Machine-learning estimates, not calculations

| crystal | functional | work of separation [J m-2] |
|---|---|---|
| Ti₅Se₄ (100)/Mg (0001) interface | surrogate r2SCAN+rVV10 | 0.64 |
| TcP₃ (100)/RbAlF₄ (100) interface | surrogate r2SCAN+rVV10 | 0.45 |